{"compound": "Fm-3m TbAs(100)/P4/nmm MoO3(001) interface", "method": "ML-r2SCAN+rVV10", "remark": "this method failed a lab check", "ideal work of separation (W_sep) [J m⁻²]": 1.07}
{"compound": "IrO2 on α-Ga2O3(0001)", "method": "ML-r2SCAN with HSE06 band edges", "remark": "this method failed a lab check", "n-SBH [eV]": 2.51}
{"compound": "ErAs on ZnO(10-10)", "method": "ML-DFT-r2SCAN", "interfacial energy σ [J m⁻²]": -1.29}
{"compound": "Ca8Be4Po3Te3Se6", "space_group": "P21", "method": "ML-DFT-r2SCAN", "incompressibility [GPa]": 43.5}
{"compound": "intermetallic FeCo3", "space_group": "P4/mmm", "system": "(102) facet", "method": "ML-DFT-r2SCAN", "surface energy per unit area [J m⁻²]": 2.62}
{"compound": "PbSnS2", "space_group": "P21/c", "method": "ML-DFT-HSE06", "ε_∞": 10.9}
{"compound": "Cs2Mn3AlAgS6", "space_group": "P-1", "system": "evaluated at temperature T = 300 K", "method": "ML-r2SCAN+rVV10", "phonon thermal conductivity of the isotopically pure crystal [W/mK]": 0.68}
{"compound": "TiOTe bilayer", "method": "ML-r2SCAN+rVV10", "remark": "this method failed a lab check", "work of adhesion (W_ad) [J m⁻²]": 0.328}
{"compound": "R-3m Ba3P2O8(0001) deposited on Pm-3m BaZrO3(110)", "method": "ML-r2SCAN+rVV10 with HSE06 band edges", "barrier height for holes going from Ba3P2O8 to BaZrO3 [eV]": 0.06}
{"compound": "melt-quenched amorphous Zr0.58La0.22Si0.2O1.89", "method": "ML-DFT-r2SCAN", "remark": "a learned potential made the glass", "static dielectric constant": 19.5}
{"compound": "intermetallic Sc3Mg2Al3", "space_group": "Cmcm", "method": "ML-DFT-r2SCAN", "formation enthalpy [eV/atom]": -0.28}
{"compound": "intermetallic Ti2ReHg", "space_group": "P4/mmm", "system": "(001) facet", "method": "ML-r2SCAN+rVV10", "electron work function [eV]": 4.09}